Learned estimates of DFT results for real and hypothetical materials (not simulated directly).

| compound | space group | case | theory | defect formation enthalpy ΔH_f [eV] |
|---|---|---|---|---|
| PSn | Pnma | neutral P vacancy, P-rich | ML-r²SCAN | 1.05 |
| rhombohedral Pt8Ni4Ca | #166 | neutral Pt monovacancy (V_Pt), Pt-rich chemical potentials | ML-r2SCAN+U | 1.11 |
| rhombohedral InCdAsS | #160 | neutral In monovacancy (V_In), In-rich chemical potentials | ML-r²SCAN | 3.90 |
| trigonal Nb2Mn2Ce2Ge5B2 | #164 | neutral Mn monovacancy (V_Mn), Mn-rich chemical potentials | ML-r²SCAN | 1.21 |
| orthorhombic Hf2CaCdO6 | #38 | neutral O monovacancy (V_O), O-rich chemical potentials | ML-r²SCAN | 4.99 |
| Si30Se12I21N7O4 | P21 | neutral Si vacancy, Si-rich | ML-r²SCAN | 0.51 |
| hexagonal SnGaV4C2 | #187 | neutral Ga monovacancy (v_Ga), Ga-rich chemical potentials | ML-r²SCAN | 1.97 |
| orthorhombic Hg3CuPd5 | #65 | neutral Hg monovacancy (V_Hg), Hg-rich chemical potentials | ML-r²SCAN | 1.39 |
| orthorhombic ZrCo2Sm | #51 | neutral Sm monovacancy (V_Sm), Sm-rich chemical potentials | ML-r²SCAN | 2.52 |
| triclinic Ti4SrO8 | #2 | neutral Sr monovacancy (V_Sr), Sr-rich chemical potentials | ML-r2SCAN+U | 4.84 |
| trigonal Cu2SrSiS4 | #152 | neutral Si monovacancy (V_Si), Si-rich chemical potentials | ML-r2SCAN+rVV10 | 4.49 |
| rhombohedral Cr8In7O28 | #166 | neutral O monovacancy (V_O), O-rich chemical potentials | ML-r²SCAN | 2.21 |
| Ca2Au7Zn | P-4m2 | neutral Au vacancy, Au-rich | ML-r²SCAN | 0.43 |
| rhombohedral In2Rh3Hf2 | #166 | neutral In monovacancy (V_In), In-rich chemical potentials | ML-r²SCAN | 2.04 |
| tetragonal Rh5TiSb | #123 | neutral Ti monovacancy (V_Ti), Ti-rich chemical potentials | ML-r²SCAN | 4.98 |
| orthorhombic InSe2 | #63 | neutral In monovacancy (V_In), In-rich chemical potentials | ML-r²SCAN | 2.91 |